Estimates, from a fitted model

# ML-estimated elastic constant C12 [GPa]; ML-estimated atomic volume [Å³]; ML-estimated characteristic Debye temperature [K]; ML-estimated formation enthalpy [eV per atom]
FePO3 = 76, 11.4, 490, -2.12
Zn3BaS4 = 40.7, 22, 303, -1.37
Nb2CuPb3O9 = 71, 13.4, 308, -2.00
HfP = 60, 17.7, 347, -1.44
GeC = 114, 11.9, 741, 0.12
Ir2LuCa = 97, 19.1, 225, -0.60
La2C2.625Si0.4 = 66, 17.9, 350, -0.43
Be3SeF12 = 5.1, 13.1, 264, -2.66
Ni0.6Pd0.4 (Fm-3m, No. 225) = 145, 12.6, 358, -0.04
Gd0.8In1.2O3 = 108, 13.8, 411, -2.70
Ir4FePr = 166, 16.8, 249, -0.38
CsBaF3 = 23.2, 24, 220, -3.64
Ca0.2Er0.013F2.8 = 7.2, 15.8, 188, -0.98
CdBe2S3 = 57, 17.3, 401, -1.01
Mo3Sb6.4Te0.6 = 74, 22, 284, -0.13
Fe0.53Ni0.47 = 119, 11.5, 420, -0.05
In2Mg = 38.5, 24, 176, -0.13
Cs2SiH3ICl2 = 8.4, 28, 130, -1.07
Pd4Ag3Ho3Cs8Cl28 = 20.8, 29, 166, -1.79
Fe0.14Ni0.86 = 154, 11.0, 457, -0.07
BeP2 = 48.1, 16.0, 675, -0.44
Al2TiO4 = 154, 9.6, 745, -3.27
LuSbO4 (I41/amd) = 64, 12.7, 386, -2.64
Fe0.98Sb0.02 = 122, 12.0, 441, 0.01
LiClO3 = 15.8, 12.7, 352, -0.78
Si3P4 = 41.0, 19.0, 494, -0.23
Al3Ge2P3Se4S12 = 7.1, 24, 248, -0.62
K3Y2O8I = 48.8, 15.3, 411, -2.32
Cu1.72Ag0.06Te = 54, 19.5, 206, -0.14
NiTa = 175, 14.3, 287, -0.26
LiC3Cl10 = 5.9, 23, 182, -0.55
Ge3C = 63, 16.8, 462, 0.21